{"formula": "1L-WSe2/1T-TaS2 interface", "xc": "ML-r²SCAN+rVV10 with HSE06 band edges", "remark": "this method failed a lab check", "n-type SBH [eV]": 1.54}
{"formula": "Ga17Si24Te46S13 glass (at.%)", "xc": "an ML model of a learned potential", "volumetric mass density [g/cm^3]": 4.12}
{"formula": "Si7Sb23Se64S6 glass (at.%)", "xc": "ML-hybrid DFT (HSE06)", "remark": "a learned potential made the glass", "predicted bandgap without tail states [eV]": 1.77}
{"formula": "C-doped Ni at 550 K", "xc": "ML-DFT (r2SCAN)", "ΔG_seg (bulk → GB) [eV]": -0.82}
{"formula": "RbAg9Ru2O9", "sg": "Cm, monoclinic", "xc": "ML-DFT (r2SCAN)", "G-modulus [GPa]": 14.8}
{"formula": "La2Pd2In", "sg": "P4/mbm, tetragonal", "xc": "ML-DFT (r2SCAN)", "ρ(300 K) [micro-ohm cm]": 60}
{"formula": "kieserite (MgSO4·H2O)", "case": "nitrogen on the oxygen site", "xc": "ML-r²SCAN with HSE06 band edges", "remark": "further charges may be stable", "acceptor level (0/1-) above Ev [eV]": 2.69}
{"formula": "ZrTaSi", "sg": "Fmmm, orthorhombic", "case": "neutral vacancy on the silicon sublattice, at the Si-rich extreme", "xc": "ML-DFT (r2SCAN)", "ΔEf [eV]": 3.84}
{"formula": "Sr2InNbO6", "sg": "P2_1/c, monoclinic", "case": "(011)-oriented surface, from the bulk band edges", "xc": "ML-r²SCAN+U", "VBM depth below vacuum [eV]": 5.22}
{"formula": "Pt(001) on orthorhombic perovskite-structured NaTaO3(001)", "xc": "ML-r²SCAN+rVV10", "remark": "this method failed a lab check", "interface separation energy [J/m²]": 1.17}
{"formula": "Cs3SbO3", "sg": "P213", "xc": "ML-r²SCAN and r²SCAN+rVV10", "high-frequency dielectric constant": 3.22}
{"formula": "Ge38Sb16Te46 glass (at.%)", "xc": "ML-r²SCAN+rVV10", "remark": "a learned potential made the glass", "elastic modulus [GPa]": 28.6}
{"formula": "CaCdIn4Se4S4", "sg": "F-43m, cubic", "case": "carriers: holes", "xc": "ML-HSE06 with spin-orbit coupling where it matters, averaged at 300 K, over all directions", "average effective mass of holes with the HSE06 hybrid functional [mₑ]": 1.60}
{"formula": "Fe", "sg": "P6_3/mmc, hexagonal", "case": "Nb as a dilute alloying solute", "xc": "ML-DFT (r2SCAN)", "heat of solution ΔH_sol from the pure element [eV]": 0.07}
{"formula": "Dy4AgW3Se8O32", "sg": "P-6m2, hexagonal", "xc": "ML-DFT (r2SCAN)", "optical dielectric constant calculated with r2SCAN": 4.10}
{"formula": "Sr2ScAlS5", "sg": "Cmc2_1, orthorhombic", "case": "vacancy on the strontium sublattice", "xc": "ML-hybrid DFT (HSE06)", "remark": "further charges may be stable", "acceptor level (0/1-) above Ev [eV]": 0.80}
{"formula": "Mg2Mn3ZnS6O3", "sg": "Cc, monoclinic", "case": "zinc-on-oxygen antisite", "xc": "ML-hybrid DFT (HSE06)", "remark": "further charges may be stable", "donor level (1+/0) above Ev [eV]": 0.97}
{"formula": "Zn3ReO6", "sg": "P21/c", "xc": "ML-DFT (r2SCAN)", "mh [mₑ]": 3.3}
{"formula": "FeCoSi4B4", "sg": "C2/m", "xc": "ML-DFT (r2SCAN)", "compression modulus [GPa]": 200}
{"formula": "1L-MoSe2/Fe(110) interface", "xc": "ML-r²SCAN+rVV10 with HSE06 band edges", "remark": "this method failed a lab check", "n-type SBH [eV]": 0.79}
{"formula": "Y5RhAgH3", "sg": "R3m, rhombohedral", "xc": "ML-r²SCAN+rVV10", "G-modulus [GPa]": 27.5}
{"formula": "WB2/AlGaN2(0001) interface", "xc": "ML-r²SCAN with HSE06 band edges", "remark": "this method failed a lab check", "n-type SBH [eV]": 2.31}
{"formula": "Gd4C2Cl3", "sg": "Pnma, orthorhombic", "xc": "ML-hybrid DFT (HSE06)", "predicted electronic band gap [eV]": 0.00}
{"formula": "In2Ni12P7", "sg": "P-6, hexagonal", "xc": "ML-DFT (r2SCAN)", "compression modulus [GPa]": 172}